Properties predicted by machine learning for materials that may not exist (not first-principles results).

formula; space group; theory; result
LiMnHfTe4; P4/mmm; ML-r2SCAN; energy of cohesion 3.61 eV/atom
monoclinic ReO2F3; P2_1/c; ML-r2SCAN+rVV10; speed of longitudinal sound waves 2.62 km s⁻¹